compound, theory, remark, work of separation [J/m²]
"Au(110)/bcc Al(110) junction, fit 3", ML-r²SCAN+rVV10, this method failed a lab check, 2.88
Zr3GeO8(001)/CuBS2(101) junction, ML-r²SCAN+rVV10, this method failed a lab check, 0.83
Im-3m Li(100) on Fm-3m MgO(100), ML-r²SCAN+rVV10, this method failed a lab check, 0.57
Ti2AlN(10-10)/Rh(111) junction, ML-r²SCAN+rVV10, this method failed a lab check, 3.77
rhombohedral CuAlO2(01-12)/PbSe(100) junction, ML-r²SCAN+rVV10, this method failed a lab check, 0.59
ScAl3(110)/Co2MnGa(110) junction, ML-r²SCAN+rVV10, this method failed a lab check, 3.44
HoHg(100)/Ru(0001) junction, ML-r²SCAN+rVV10, this method failed a lab check, 3.98
HfSiS(001)/Sr(0001) junction, ML-r²SCAN+rVV10, this method failed a lab check, 1.38
P-3m1 ZrS2(0001) on F-43m SiC(110), ML-r²SCAN+rVV10, this method failed a lab check, 0.50
"fcc Co(110)/BaCu2Se2(100) junction, fit 2", ML-r²SCAN+rVV10, this method failed a lab check, 2.47
"Al(110)/GdScO3(100) junction, fit 2", ML-r²SCAN+rVV10, this method failed a lab check, 1.54
SrCO3(101)/HfS2(0001) junction, ML-r²SCAN+rVV10, this method failed a lab check, 0.27
NiAs(10-10)/Al2TiO5(010) junction, ML-r²SCAN+rVV10, this method failed a lab check, 0.37
CaGeN2(110)/BaAg5(10-10) junction, ML-r²SCAN+rVV10, this method failed a lab check, 1.39
tetragonal ZrO2(100)/rhombohedral MoS2(0001) junction, ML-r²SCAN+rVV10, this method failed a lab check, 0.50
"AlB2-type YSi2(10-10)/Cu(110) junction, fit 2", ML-r²SCAN+rVV10, this method failed a lab check, 2.91
BAs(110)/AlP(100) junction, ML-r²SCAN+rVV10, this method failed a lab check, 1.59
Pn-3m Cu2O(110) on P-6m2 WC(10-10), ML-r²SCAN+rVV10, this method failed a lab check, 2.25
bcc W(110)/NbO(100) junction, ML-r²SCAN+rVV10, this method failed a lab check, 4.67
I-42d SiO2(001) on C2/m In2Si2O7(010), ML-r²SCAN+rVV10, this method failed a lab check, 2.43
"Gd2O3(110)/Ca2PbO4(100) [Pnma] junction, fit 2", ML-r²SCAN+rVV10, this method failed a lab check, 1.67
SrWO4(112)/Sr2NI(0001) junction, ML-r²SCAN+rVV10, this method failed a lab check, 0.39
Li(110)/LiNbO2(0001) junction, ML-r²SCAN+rVV10, this method failed a lab check, 0.87
Im-3m Ta(110) on Pna21 MgGeN2(100), ML-r²SCAN+rVV10, this method failed a lab check, 3.28
Cd(0001)/VIr3(111) junction, ML-r²SCAN+rVV10, this method failed a lab check, 2.66
Ni3Sn4(100)/WSi2(101) junction, ML-r²SCAN+rVV10, this method failed a lab check, 2.99
Ti3InN(100)/Mo3Ge(110) junction, ML-r²SCAN+rVV10, this method failed a lab check, 4.69
Ac2O3(0001)/PdS(001) junction, ML-r²SCAN+rVV10, this method failed a lab check, 0.92
LaSe(100)/TlI(001) junction, ML-r²SCAN+rVV10, this method failed a lab check, 0.70
P-3m1 MgCl2(0001) on R-3m KNdTe2(0001), ML-r²SCAN+rVV10, this method failed a lab check, 0.12
CaAl4O7(100)/Ga4GeO8(20-1) junction, ML-r²SCAN+rVV10, this method failed a lab check, 0.76
SbI3(0001)/LiBr(100) junction, ML-r²SCAN+rVV10, this method failed a lab check, 0.19